Machine-learning estimates:

[ML-r²SCAN] rhombohedral Ba7NiPd2O12 (R32, #155): highest figure of merit for piezoelectric energy harvesting = 0.1 GPa
[ML-r2SCAN+rVV10] trigonal Sr6Ca3Ge3Te4Se8 (P3m1, #156): stiffness matrix element C33 = 62 GPa
[ML-r²SCAN] tetragonal YTcSbO (P4/nmm, #129): r.m.s. Fermi speed = 3.8 ×10⁵ m/s
[ML-r²SCAN] Ti3RuS6 (R-3): stiffness matrix element C11 = 184 GPa
[ML-r2SCAN and r2SCAN+rVV10] rhombohedral Ba3YAlS6 (R-3c, #167): maximum polar LO phonon wavenumber = 373 1/cm
[ML-r2SCAN+rVV10] tetragonal Sr6Ca4Hg10Pt5 (I4/mmm, #139): interband contribution to ε2 at 2 eV = 13
[ML-r2SCAN+rVV10] triclinic C6H14Cl3N2NaTe8 (P-1, #2): pressure derivative of the band gap = -75 meV/GPa
[ML-r2SCAN shifted to the HSE06 gap] monoclinic NpGeO3Br (C2/m, #12): predicted absorption edge offset above Eg = 0.06 eV